Estimates for ideal, clean interfaces

At the ML-r²SCAN+rVV10 level, P6/mmm ThIr5(0001) on Pmc21 AlGaN2(010) [wurtzite (10-10)] (remark: this method failed a lab check: work of separation) shows a W_sep of 3.19 J/m^2.
At the ML-r²SCAN+rVV10 level, MnSe(100)/ScPtSb(110) shows a W_sep of 1.11 J/m^2.
According to ML-r²SCAN+rVV10, Rh(001) on W2C(111) (ζ-Fe2N structure) (remark: this method has passed no lab check, and failed one on pairs that react) has a W_sep of 4.93 J/m^2.
At the ML-r²SCAN+rVV10 level, Mo2N(001)/AgGaSe2(101) (remark: this method failed a lab check: work of separation) shows a W_sep of 1.76 J/m^2.
According to ML-r²SCAN+rVV10, Al(111) on V-ended V3Si(001) (A15 structure) (remark: this method has passed no lab check, and failed one on pairs that react) has a W_sep of 3.3 J/m^2.
According to ML-r²SCAN+rVV10, Ag(110)/Pt(111) has a W_sep of 2.82 J/m^2.
At the ML-r²SCAN+rVV10 level, P63/mmc Ti3SiC2(0001) on F-43m CdTe(111)B (remark: this method failed a lab check: work of separation) shows a W_sep of 2.88 J/m^2.
At the ML-r²SCAN+rVV10 level, Zr(0001) on TiSi2(010) (C54 structure) (remark: this method has passed no lab check, and failed one on pairs that react) shows a W_sep of 3.74 J/m^2.
According to ML-r²SCAN+rVV10, Ag(110)/BaTe2(112) (remark: this method failed a lab check: work of separation) has a W_sep of 1.01 J/m^2.
At the ML-r²SCAN+rVV10 level, CdCl2(0001)/Na4OI2(001) shows a W_sep of 0.17 J/m^2.
At the ML-r²SCAN+rVV10 level, Ho2O3(110)/rhombohedral LaAlO3(10-14) shows a W_sep of 1.91 J/m^2.
At the ML-r²SCAN+rVV10 level, P-3m1 SrZn2P2(0001) on Fm-3m CsF(100) shows a W_sep of 0.39 J/m^2.
At the ML-r²SCAN+rVV10 level, tetragonal YSi2(103)/TiO2(100) (P42/mnm) (remark: this method failed a lab check: work of separation) shows a W_sep of 0.89 J/m^2.
At the ML-r²SCAN+rVV10 level, a film of La(111) on TiO2(110) (brookite structure) (remark: this method failed a lab check: a work of adhesion's change between two substrates) shows a W_sep of 2.35 J/m^2.
At the ML-r²SCAN+rVV10 level, HfB12(100)/hexagonal Co(0001) shows a W_sep of 4.76 J/m^2.
According to ML-r²SCAN+rVV10, a film of Ce(001) on SrF2(110) (fluorite type) (remark: this method failed a lab check: a work of adhesion's change between two substrates) has a W_sep of 0.67 J/m^2.
According to ML-r²SCAN+rVV10, HoRh(100)/In(101) has a W_sep of 3.08 J/m^2.
At the ML-r²SCAN+rVV10 level, CoSi2(110)/Rb3AuO(110) (remark: this method failed a lab check: work of separation) shows a W_sep of 0.62 J/m^2.
At the ML-r²SCAN+rVV10 level, Re(0001) on O-ended PdCoO2(0001) (delafossite structure) (remark: this method has passed no lab check, and failed one on pairs that react) shows a W_sep of 3.86 J/m^2.
According to ML-r²SCAN+rVV10, Er(10-11)/KLaTe2(10-14) (remark: this method failed a lab check: work of separation) has a W_sep of 1.09 J/m^2.
At the ML-r²SCAN+rVV10 level, Pm-3m TmIn3(100) on Immm K2PtS2(001) (remark: this method failed a lab check: work of separation) shows a W_sep of 0.43 J/m^2.
At the ML-r²SCAN+rVV10 level, Fm-3m Pd(111) on I4/mcm TiSb2(110) shows a W_sep of 3.57 J/m^2.
According to ML-r²SCAN+rVV10, Ag(110)/Ba2MgWO6(110) (remark: this method failed a lab check: work of separation) has a W_sep of 0.93 J/m^2.
According to ML-r²SCAN+rVV10, P63/mcm Zr5Ge3(10-10) on I4/mmm NbGa3(001) has a W_sep of 3.55 J/m^2.
According to ML-r²SCAN+rVV10, Ti(10-11)/HoMg(110) has a W_sep of 2.76 J/m^2.
According to ML-r²SCAN+rVV10, Pbca HfO2(010) on P41212 SiO2(001) has a W_sep of 3.45 J/m^2.
At the ML-r²SCAN+rVV10 level, YbIn(111)/HfTe2(0001) shows a W_sep of 1.02 J/m^2.
At the ML-r²SCAN+rVV10 level, P63/mmc Ru(10-11) on Pm-3m NdCd(110) shows a W_sep of 3.7 J/m^2.
At the ML-r²SCAN+rVV10 level, a film of Rh(001) on Si-ended Mo3Si(110) (A15 type) (remark: this method has passed no lab check, and failed one on pairs that react) shows a W_sep of 4.98 J/m^2.
According to ML-r²SCAN+rVV10, TmAu(110)/ZrS(001) has a W_sep of 1.44 J/m^2.
According to ML-r²SCAN+rVV10, P6/mmm TaB2(10-11) on P-3m1 TiSe2(0001) has a W_sep of 0.68 J/m^2.
At the ML-r²SCAN+rVV10 level, Fm-3m Ni(100) on I-42m Ag2BaGeS4(110) (remark: this method failed a lab check: work of separation) shows a W_sep of 1.83 J/m^2.